# Machine-learning estimates for known or invented materials

Q: What does ML-r2SCAN with HSE06 band edges give for the TiS/BAs(001) interface (remark: this method failed a lab check)?
A: The electron Schottky barrier is 1.31 eV.

Task: estimate the ML-r2SCAN+rVV10 result for C18H12PdF6 (space group #2).
Answer: predicted energy band gap 2.43 eV

Task: estimate the ML-r²SCAN result for the Ni2B/AlAs(110) interface.
Answer: interface energy 1.28 J m-2

Task: estimate the ML-r2SCAN+rVV10 result for C3H5S2O4PZn (space group #14).
Answer: me* 3.8 m_0

Task: estimate the ML-r²SCAN result for the cadmium platinum oxide Cd2Pt3O8 (space group #166).
Answer: E_form -0.84 eV per atom

Q: What does ML-r2SCAN+rVV10 give for the (11-20) surface plane of potassium thallium indium iodide KTlInI3 (space group #189)?
A: The specific surface energy is 0.22 J m-2.

Task: estimate the ML-r²SCAN result for the Cd–La exchange defect in cadmium lanthanum zinc sulfide CdLa2ZnS5 (space group #140) (charge: 0).
Answer: site-exchange energy for two neighboring atoms 1.75 eV

Task: estimate the ML-r2SCAN+U result for BaMoO8P2 (space group #147).
Answer: rigidity modulus 34.5 GPa

Task: estimate the ML-HSE result for the strontium titanium oxide SrTi2O5 (space group #64).
Answer: high-frequency dielectric constant 4.57

Q: What does an ML model of the study of adsorption in HSE06+D4 (starting from r2SCAN's structures) give for the (01-12) surface of La2Pt5Co12 (space group R-3m)?
A: The adsorption energy ΔE_S calculated with HSE06+D4 is -2.82 eV.

Q: What does ML-HSE give for the (010) surface plane of magnesium barium molybdenum oxide Mg2BaMoO6 (space group #14) (from the bulk band edges)?
A: The VBM depth below vacuum is 7.17 eV.

Q: What does ML-r2SCAN+rVV10 give for C5H8BrTa5O6 (space group #2)?
A: The mh is 4.8 m_0.

Q: What does ML-r2SCAN+rVV10 give for the cadmium copper oxide Cd3Cu11O14 (space group #146)?
A: The E_form is -0.84 eV per atom.

Q: What does ML-r2SCAN+U give for Fe8O48P7Ru8V (space group #102)?
A: The mh is 5.2 m_0.

Q: What does ML-r2SCAN+U and HSE06 give for the manganese gold fluoride MnAu2F8 (space group #14)?
A: The high-frequency dielectric constant is 2.86.

Task: estimate the ML-r2SCAN+rVV10 with HSE06 band edges result for interstitial H in LaPS4 (space group I41/acd) (in the growth that favours it most) (remark: further charges may be stable).
Answer: defect formation energy E^f for a mid-gap Fermi level 1.46 eV

Task: estimate the ML-r²SCAN result for amorphous SiO2/HfO2 with an oxide layer of 75% Yb and 25% Al (remark: a learned potential made the glass; this method failed a lab check; the HfO2 is largely crystalline).
Answer: Vth change -0.186 V

Task: estimate the ML-r2SCAN+rVV10 with HSE06 band edges result for monoclinic Sb2AsS2(20-1) on monoclinic NiPS3(001).
Answer: VBO (Sb2AsS2 − NiPS3) 2.09 eV

Q: What does ML-r²SCAN give for Hf2ZrRu3 (space group P-3m1)?
A: The ħω_p is 4.11 eV.

Q: What does ML-r2SCAN with HSE06 band edges give for the AuPb2/AlGaN2(0001) interface (remark: this method failed a lab check)?
A: The electron Schottky barrier is 1.42 eV.

Task: estimate the ML-HSE result for BO4Sb (space group #109).
Answer: high-frequency dielectric constant 3.67

Q: What does ML-r2SCAN+U give for titanium(IV) fluoride (TiF4) (space group #88) (evaluated at temperature T = 300 K)?
A: The monoisotopic lattice thermal conductivity is 1.82 W/(m·K).

Task: estimate the ML-HSE result for Li6Ga2BiSb3S12 (space group P1).
Answer: predicted energy band gap 2.66 eV

Task: estimate the ML-r2SCAN+rVV10 result for a-N29Si14Ta57 (1.885 g/cc) (remark: a learned potential made the glass).
Answer: formation energy -0.59 eV per atom

Task: estimate the ML-r2SCAN+rVV10 result for Br3F6H3N2 (space group #29).
Answer: me* 3.6 m_0

Task: estimate the ML-HSE06 + SOC result for the In0.125Ga0.875As0.0625P0.9375/GaP heterojunction on GaAs(001) (remark: this method failed a lab check).
Answer: VBO (In0.125Ga0.875As0.0625P0.9375 − GaP) -0.02 eV

Q: What does ML-HSE06 + SOC give for the InAs0.1875P0.6875Sb0.125/In0.875Ga0.125As0.875Sb0.125 heterojunction on InAs(110) (remark: this method failed a lab check)?
A: The VBO (InAs0.1875P0.6875Sb0.125 − In0.875Ga0.125As0.875Sb0.125) is -0.18 eV.

Task: estimate the ML-r2SCAN+D4 result for the thallium rhenium chloride Tl2ReCl6 (space group #225).
Answer: E_form -1.15 eV per atom

Q: What does ML-r²SCAN give for the (101) surface of Ti2NbSi6 (space group C222)?
A: The work function φ is 4.40 eV.

Q: What does ML-r²SCAN give for FLiN8Sn4Sr4 (space group #2) (remark: without LO-TO splitting)?
A: The highest optical phonon frequency at Γ is 733 cm^-1.

Q: What does ML-HSE06 + SOC give for the GaAs0.8125Sb0.1875/CdSe heterojunction on AlAs0.875Sb0.125(001) (remark: this method failed a lab check)?
A: The VBO (GaAs0.8125Sb0.1875 − CdSe) is 0.86 eV.

Q: What does ML-HSE give for InNO3P2Th3 (space group #11)?
A: The predicted energy band gap is 1.34 eV.